Estimated by a model fitted to DFT

Q: What does surrogate r2SCAN+rVV10 give for Li2Se(110) covered by ZrB12(110) (remark: this method failed a lab check: work of separation)?
A: The work of separation is 1.37 J/m².

Task: estimate the surrogate r2SCAN+rVV10 result for Ru(10-10) covered by HfH2(112).
Answer: work of separation 3.67 J/m²

Task: estimate the surrogate r2SCAN+rVV10 result for TiRe(110) covered by tetragonal MoO2(101).
Answer: work of separation 3.86 J/m²

Task: estimate the surrogate r2SCAN+rVV10 result for W2C(010) covered by Ni2Si(101).
Answer: work of separation 4.59 J/m²

Q: What does surrogate r2SCAN+rVV10 give for TbAs(100) covered by SrGa4(112)?
A: The work of separation is 1.03 J/m².

Q: What does surrogate r2SCAN+rVV10 give for SrCaSi(001) covered by TaNi3(001) (remark: this method failed a lab check: work of separation)?
A: The work of separation is 2.49 J/m².

Q: What does surrogate r2SCAN+rVV10 give for OsSi(100) covered by Zr9S2(001) (remark: this method failed a lab check: work of separation)?
A: The work of separation is 4.67 J/m².

Task: estimate the surrogate r2SCAN+rVV10 result for Hf(0001) on PdCoO2(01−12) (delafossite structure) (remark: this method has passed no lab check, and failed one on pairs that react).
Answer: work of separation 4.26 J/m²

Q: What does surrogate r2SCAN+rVV10 give for AlWO4(20-1) covered by Sr2TiO4(110)?
A: The work of separation is 1.55 J/m².

Task: estimate the surrogate r2SCAN+rVV10 result for V(110) covered by SrGa4(101).
Answer: work of separation 3.21 J/m²

Q: What does surrogate r2SCAN+rVV10 give for Fm-3m PbTe(100) on P-1 HfZrO4(001) [baddeleyite (001)]?
A: The work of separation is 0.56 J/m².

Task: estimate the surrogate r2SCAN+rVV10 result for P63/mmc Mo2GaC(0001) on R-3m Ba3Nb2O8(0001) (remark: this method failed a lab check: work of separation).
Answer: work of separation 0.45 J/m²

Q: What does surrogate r2SCAN+rVV10 give for ScSb(100) covered by VB2(10-12)?
A: The work of separation is 2.74 J/m².

Q: What does surrogate r2SCAN+rVV10 give for Pd3Sn(100) covered by Ir2P(111)?
A: The work of separation is 3.4 J/m².

Q: What does surrogate r2SCAN+rVV10 give for Ni3Sn4(001) covered by hexagonal NbN(10-10)?
A: The work of separation is 1.83 J/m².

Q: What does surrogate r2SCAN+rVV10 give for Fm-3m TaN(100) on P6/mmm VB2(10-12)?
A: The work of separation is 4.38 J/m².

Task: estimate the surrogate r2SCAN+rVV10 result for KCl(110) covered by MgH2(110).
Answer: work of separation 0.54 J/m²

Task: estimate the surrogate r2SCAN+rVV10 result for PbZrO3(100) covered by CoB(210) (remark: this method failed a lab check: work of separation).
Answer: work of separation 1.03 J/m²

Q: What does surrogate r2SCAN+rVV10 give for SrPd2(100) covered by Pt2Ge(10-10)?
A: The work of separation is 2.76 J/m².

Q: What does surrogate r2SCAN+rVV10 give for CaAg(001) covered by YGa2(0001)?
A: The work of separation is 1.8 J/m².

Q: What does surrogate r2SCAN+rVV10 give for P41212 SiO2(001) on R-3c GaF3(10-14)?
A: The work of separation is 2.03 J/m².

Q: What does surrogate r2SCAN+rVV10 give for Pm-3m ScAl3(110) on Fm-3m LiF(100) (remark: this method failed a lab check: work of separation)?
A: The work of separation is 0.61 J/m².

Q: What does surrogate r2SCAN+rVV10 give for FeBO3(10-14) covered by Ru7B3(10-10) (remark: this method failed a lab check: work of separation)?
A: The work of separation is 1.83 J/m².

Task: estimate the surrogate r2SCAN+rVV10 result for tetragonal MoO2(100) covered by Ti3AlN(100).
Answer: work of separation 2.87 J/m²

Q: What does surrogate r2SCAN+rVV10 give for Mg(0001) in contact with LiAlO2(100) (remark: this method failed a lab check: a work of adhesion's change between two substrates)?
A: The work of separation is 0.31 J/m².

Task: estimate the surrogate r2SCAN+rVV10 result for Ca3WO6(10-1) covered by YMg(100) (remark: this method failed a lab check: work of separation).
Answer: work of separation 1.94 J/m²

Q: What does surrogate r2SCAN+rVV10 give for Ga(010) on OsO2(110) (rutile structure) (remark: this method has passed no lab check, and failed one on pairs that react)?
A: The work of separation is 2.39 J/m².

Task: estimate the surrogate r2SCAN+rVV10 result for Cmcm La3TaO7(001) on P213 RuSi(110).
Answer: work of separation 1.57 J/m²

Q: What does surrogate r2SCAN+rVV10 give for TiNiSn(110) covered by SnF4(001)?
A: The work of separation is 1.22 J/m².

Task: estimate the surrogate r2SCAN+rVV10 result for LaCuO2(11-20) covered by ScSi(111) (remark: this method failed a lab check: work of separation).
Answer: work of separation 1.06 J/m²

Task: estimate the surrogate r2SCAN+rVV10 result for Ru(0001) covered by Na(100).
Answer: work of separation 1.49 J/m²

Task: estimate the surrogate r2SCAN+rVV10 result for CuSbS2(001) covered by AlNbO4(001).
Answer: work of separation 0.37 J/m²